Values estimated by a neural network for real and hypothetical materials (not calculations)

When SrCo₂PtP (#129) is calculated with ML-DFT-r2SCAN, the shear modulus is 52 GPa.